Machine-learning estimates, not calculations

surrogate r²SCAN+rVV10 run on cubic MgAg(100)/tetragonal Sn(110) interface finished: ideal work of separation = 1.53 J m-2
surrogate r²SCAN+rVV10 run on rhombohedral NaYS₂(101̄4)/cubic IrP₃(100) interface finished: ideal work of separation = 0.71 J m-2
surrogate r²SCAN+rVV10 run on cubic TbHg(100)/delafossite CuCrO₂(11̄02) interface (remark: this method failed a lab check: work of separation) finished: ideal work of separation = 2.45 J m-2
surrogate r²SCAN+rVV10 run on B₂₇-TiB(101)/pyrochlore Bi₂Ru₂O₇(111) interface finished: ideal work of separation = 5.3 J m-2